Predictions of a model fitted to DFT for real and hypothetical materials.

monolayer SnSe on Nb2CS2
functional: ML-r2SCAN+rVV10 with HSE06 band edges
remark: this method failed a lab check
electron barrier height: 1.57 eV